Rough figures, taken from calculations and perturbed at random

formula  symmetry  case  functional  remark  result
α-SnO  P4/nmm  sodium replacing a tin atom beside fluorine at an oxygen site  approximate HSE06  -  binding energy (positive if they attract) (Fermi level at the valence band's top) 0.32 eV
monoclinic ZrO2  P21/c  Al on Zr's site next to Mg on Zr's site  approximate HSE06  the host may rearrange around Al_Zr–Mg_Zr(0)  binding energy associated with Al_Zr(0) + Mg_Zr(0) → Al_Zr–Mg_Zr(0) 1.04 eV
TiO2  I41/amd  +2 state of interstitial Ca, anatase  approximate HSE06  -  migration energy (in all three dimensions) 1.31 eV
HfZrO4  Pc  single H interstitial and Ti occupying one Hf site on neighbouring sites, an ordered alloy  approximate HSE06  -  +2/+1 transition level relative to the CBM (downward) 4.98 eV
wurtzite AlN  P63mc  S on N's site next to Ti on Al's site  approximate HSE06  -  transition level above valence band (+2/+1) 2.85 eV
ZB InP  -  nearest-neighbour configuration of the P-on-In substitution and the Be-on-In substitution  approximate HSE06  -  binding energy of the +1 complex 0.46 eV
bixbyite Y2O3  -  Hf on the Y sublattice and Ca at a site normally held by Y on neighbouring sites  approximate HSE06  -  charge-conserving binding energy for Ca_Y(-1) + Hf_Y(+1) → Ca_Y–Hf_Y(0) 0.15 eV
cubic In2O3  -  N at a site normally held by O with a single Zn atom replacing In as its nearest neighbour  approximate HSE06  -  energy of the +2/+1 transition below the conduction band bottom 0.54 eV
wurtzite GaN  -  Li_Ga-Mg_Ga complex  approximate HSE06  -  -1/-2 transition level relative to the CBM (downward) 2.37 eV
B3 AlAs  -  nearest-neighbor pair of Si in place of one Al atom and a C_As substitution  approximate HSE06  -  binding energy evaluated at the conduction band's bottom 0.44 eV
rutile GeO2  P42/mnm  complex of F at an O site and a Ge vacancy  approximate HSE06  F_O–v_Ge(+1) can rearrange into a lower defect; the host may rearrange around F_O–v_Ge(+1); F_O–v_Ge can rearrange into a lower defect; v_Ge(0) can rearrange into a lower defect; the host may rearrange around v_Ge(0); v_Ge can rearrange into a lower defect  reaction energy gain for F_O(+1) + v_Ge(0) → F_O–v_Ge(+1) 1.19 eV
fluorite CaF2  -  Na on Ca's site next to O on F's site  approximate HSE06  the host may rearrange around Na_Ca–O_F(+1); the host may rearrange around O_F(+1)  complex binding energy, Na_Ca(0) + O_F(+1) → Na_Ca–O_F(+1) 1.56 eV
2H-MoS2  P63/mmc  C replacing a S atom paired with a Se atom occupying a S site  approximate HSE06  -  binding energy (positive if they attract) (C_S(0) + Se_S(0) → C_S–Se_S(0)) 0.44 eV
4H-SiC  -  first-neighbour pair formed by the O interstitial and substitutional B on the Si site  approximate HSE06  B_Si–O_i can rearrange into a lower defect  binding energy of the pair in charge state 0 1.6 eV
HfSiO4  I41/amd  nearest-neighbour configuration of the N_O substitutional defect and F on the O sublattice  approximate HSE06  -  ε(+2/+1) − E_V 1.35 eV
monoclinic HfO2  -  1NN complex of the Nb_Hf substitutional defect with La substituting for Hf  approximate HSE06  -  binding energy (Fermi level at the conduction band's bottom) 0.46 eV
tungstenite (WS2)  P63/mmc  N on S's site next to Nb on W's site  approximate HSE06  -  binding energy of the neutral pair 0.33 eV
rhombohedral LaAlO3  R-3c  interstitial H next to the F_O substitutional defect  approximate HSE06  -  E_C − ε(+2/0) 1.7 eV
bulk 2H-WSe2  -  interstitial Ni atom carrying total charge 0  approximate r2SCAN  -  migration energy (within the (0 0 1) plane) 1.01 eV
α-quartz SiO2  P3221  complex of Ga on the Si site and Mg substituting for Si  approximate HSE06  the host may rearrange around Mg_Si(0)  charge-conserving binding energy for Ga_Si(0) + Mg_Si(0) → Ga_Si–Mg_Si(0) 2.65 eV
BAs  -  F(i) with charge -1, zinc-blende  approximate HSE06  -  activation energy for migration (in all three dimensions) 1.06 eV
β-Ga2O3  -  C_O-V_O complex  approximate HSE06  -  neutral binding energy 0.38 eV
cubic BN  -  H interstitial with the V_B defect as its nearest neighbour  approximate HSE06  -  E(0/-1) − E_VBM 2.53 eV
ZrSiO4  I41/amd  vacancy of Si next to interstitial H  approximate HSE06  the host may rearrange around v_Si–H_i(0); the host may rearrange around v_Si(-1); v_Si can rearrange into a lower defect  binding energy of the complex formed via v_Si(-1) + H_i(+1) → v_Si–H_i(0) 2.23 eV